Q: What does ML-DFT-HSE06 give for CoPd₂Au (P4/mmm, no. 123)?
A: The predicted band gap is 0.00 eV.

Q: What does ML-RPBE give for the (110) surface of Ti21Cr7C3N25 (Fm-3m)?
A: The adsorption energy of O by RPBE is -1.53 eV.

Q: What does ML-DFT-r2SCAN give for the (110) surface of HfZrTi6N8 (Fm-3m)?
A: The work function is 3.01 eV.

Q: What does ML-DFT-r2SCAN give for the Cs₂NaSbCl₆(331) surface (Fm-3m, no. 225)?
A: The ionization energy is 5.90 eV.

Q: What does ML-DFT-r2SCAN give for YIn₂C₁₂N₁₁ (Cmc2₁, no. 36)?
A: The mean linear thermal expansion at 300 K is 12.7 ppm/K.

Q: What does ML-r²SCAN+rVV10 give for Si-terminated RuSi (111) covered by TiAl (101) (remark: this method failed a lab check)?
A: The work of separation is 3.46 J/m².

Q: What does ML-r²SCAN+U, with HSE06's ε∞ give for CuNb2O6 (P21/c)?
A: The static permittivity is 31.8.

Task: estimate the ML-DFT-r2SCAN result for NiTa on amorphous HfO2 (remark: a learned potential made the glass; this method failed a lab check).
Answer: effective work function 3.88 eV

Q: What does an ML model of a dielectric-dependent hybrid + spin-orbit coupling give for the YInO₃/PbSnO₃ heterojunction (substrate: LaScO₃(001)) (remark: this method failed a lab check)?
A: The hole barrier from the first layer into the second is -0.42 eV.

Task: estimate the ML-r²SCAN with HSE06's shift result for amorphous Hf74Nb18Ge5Si3 oxide (remark: a learned potential made the glass; this method failed a lab check).
Answer: predicted Tauc gap 4.45 eV

Task: estimate the ML-DFT-r2SCAN result for Ba2Sr8Mg (C2/m).
Answer: shear modulus 6.1 GPa

Task: estimate the ML-DFT-r2SCAN result for crystalline Ni₃Zn deposited on a-Al₂O₃ (remark: a learned potential made the glass; this method failed a lab check).
Answer: effective work function 4.71 eV